crystalline Ru3Ir gate on a-Al2O3; ML-r2SCAN (remark: a learned potential made the glass; this method failed a lab check); effective metal work function 5.0 eV
Si2ZrAl6(11-26) surface (P6/mmm); ML-r2SCAN; surface formation energy 1.0 J m-2